ML-r2SCAN+rVV10 gives the (012) surface of P8Se9S3 in P-1 (from the bulk band edges) an ionisation energy of 5.87 eV.
ML-HSE06 gives the (110) surface of AgH2PO4 in Fdd2 (from the bulk band edges) an ionisation energy of 7.59 eV.